Predictions of a model fitted to DFT for materials that may not exist (not simulated directly).

- a-SiO2–Al2O3–P2O5 (55.1 mol% SiO2, 27.5 mol% Al2O3, 17.4 mol% P2O5): ML-r2SCAN+rVV10 (remark: a learned potential made the glass) Young's modulus 71 GPa
- CaLa2Zn6 (P6/mmm): ML-DFT-r2SCAN formation energy -0.3 eV per atom
- Ag(001)/CaMoO4(112) interface: ML-r2SCAN+rVV10 with HSE06 band edges electron barrier 0.6 eV
- LaScO3/La0.5Y0.5Al0.75Lu0.25O3 interface on Ba0.5Ca0.5TiO3(001): an ML model of a dielectric-dependent hybrid+SOC (remark: this method failed a lab check) hole barrier from the first layer into the second 0.0 eV